Surrogate-model predictions

baddeleyite-type HfO2, Ba_Hf-La_Hf pair by ML-estimated HSE06 → binding energy with pair and constituents neutral 0.7 eV
4H-SiC [P63mc], interstitial manganese atom neighboring vanadium incorporated on the silicon sublattice by ML-HSE → binding energy for neutral defects (> 0 is attractive) 1.76 eV